Machine-learning estimates, not calculations

## P63/mmc Ru(10-10) on I4/mmm TiGa3(001)
ML-predicted r2SCAN+rVV10 results
interfacial work of separation: 4.8 J m⁻²

## TmAu (111) [Pm-3m] on top of FeAl3Si2 (001) [Pbcn]
ML-predicted r2SCAN+rVV10 results
interfacial work of separation: 3 J m⁻²